Machine-learning estimates, not calculations

Formula & System & Method & Remark & Result \\
\hline
Ge & substitutional Al dopant paired with Fe at an interstitial site ($\mathrm{Al_{Ge}}$–$\mathrm{Fe_{i}}$) & ML-estimated HSE & - & pairing energy (energy cost of separating the pair) for neutral pair from neutral constituents 1.03 eV \\
cubic In$_2$O$_3$ & Be substituting for In paired with Cl substituting for O ($\mathrm{Be_{In}}$–$\mathrm{Cl_{O}}$) & ML-estimated HSE & shallow levels aren't counted & (1+/0) thermodynamic transition level above the valence band edge 0.66 eV \\